Output of a DFT surrogate (not first-principles results).

With ML-DFT-r2SCAN, we obtain for amorphous Se38K32Ti30 oxide (remark: a learned potential made the glass) a static relative permittivity εr of 11.

With ML-r²SCAN with HSE06's shift, we obtain for amorphous Ge55Te29S16 (remark: a learned potential made the glass; this method failed a lab check) an estimated Tauc optical gap of 0.4 eV.

Calculations on amorphous Se72Ge26Si2 with ML-r²SCAN+D3 (remark: a learned potential made the glass) yield an estimated Eg (without band tails) of 1.8 eV.

Calculations on amorphous Cu83Zr9Ta8 oxide with ML-r²SCAN+rVV10 (remark: a learned potential made the glass) yield a density (d) of 6.1 g/cm3.

Calculations on Mg2Mn3O8 (P4332, #212) with ML-r²SCAN+U yield an enthalpy of formation of -2.2 eV atom⁻¹.

Calculations on Sr2YSc2SbSe8 (Pnma, #62) with ML-r²SCAN, quasi-harmonic to first order yield a r²SCAN orientation-averaged coefficient of linear thermal expansion at 300 K of 14 ppm/K.

Calculations on TiRu (100) [Pm-3m] grown on GeSb2Te4 (0001) [R-3m] with ML-r²SCAN+rVV10 (remark: this method failed a lab check) yield a work of separation (WoS) of 2.6 J m-2.

Calculations on amorphous Mg62Si38 oxynitride with 12% N with an ML model of a learned potential yield a mass per unit volume of 2.8 g/cm3.

With ML-DFT-PBEsol, we obtain for ordered Sn0.5Ge0.5 (Pnma, #62) an enthalpy of formation of 0.0 eV atom⁻¹.

Calculations on O vacancy in PbZn7In16O32 (P-43m) with ML-r²SCAN with HSE06 band edges (remark: further charges may be stable) yield a (+/0) donor level above the valence band of 1.8 eV.

Calculations on amorphous B2O3-doped HfO2 (22.7 mol% B2O3) with ML-r²SCAN+rVV10 (remark: a learned potential made the glass) yield a density (d) of 7.2 g/cm3.

With ML-r²SCAN+rVV10, we obtain for Sc3BiO (Pm-3m) a modulus of rigidity (G) of 29 GPa.